The following values are all machine-learning estimates of the named functional's results, rather than calculations or measurements. Some random noise has been added.

The binding energy (drop in energy from two distant neutral defects to one neutral pair) for Zn occupying one Si site next to a single Ge vacancy in SiGe, ordered as zinc blende (the real alloy is random), according to ML-estimated HSE06, is 1.5 eV.
Checked the ML-estimated HSE06 pair dissociation energy (energy needed to split the neutral pair into isolated neutral defects) for a vacancy left by a missing Si atom with O occupying one Ge site as its nearest neighbour in SiGe, ordered as zinc blende (the real alloy is random) and got 2.12 eV.
Q: What is the ML-estimated HSE06 neutral-pair binding energy for substitutional Cd on the Ge site adjacent to the Zn_i defect in SiGe, ordered as zinc blende (the real alloy is random)? A: 2.1 eV.
ML-estimated HSE06 | a cluster of two Zn and one In substituted next to a vacancy in silicon | total binding energy (fully separated minus clustered, neutral charge states throughout) | 5.81 eV
In the case of Si containing one Cu atom in an interstitial position attached to a single Zn2V defect (remark: all defects neutral), the interstitial-to-cluster binding energy from ML-estimated HSE06 is about 2.6 eV.
Q: What is the ML-estimated HSE06 neutral-state binding energy for Ga on the Si sublattice and Ba at a site normally held by Ge in adjacent positions in the SiGe, ordered as zinc blende (the real alloy is random) lattice? A: about 1.17 eV.
For an interstitial Hf atom next to substitutional Ru on the Ge site in SiGe (F-43m), we find the ML-estimated HSE06 neutral complex binding energy to be 2.0 eV.
The ML-estimated HSE06 result for the interstitial binding energy (relative to the existing neutral cluster and a distant neutral interstitial, positive if bound) of one Na atom in an interstitial position bound to a vacancy with two Te on neighbouring lattice sites in Ge (Fd-3m) is 1.12 eV.
